Ta2AlC/InGaP2(110) contact / ML-r2SCAN with HSE06 band edges (remark: this method failed a lab check) / n-SBH: 0.55 eV
LiIO3 (space group R3m, #160) / ML-r2SCAN meta-GGA / electronic dielectric constant: 3.42